Estimated by a model fitted to DFT

With ML-r2SCAN+rVV10, we obtain for TaN(11-20) [P-62m] on a cubic Na(110) substrate a work of separation of 1.35 J m-2.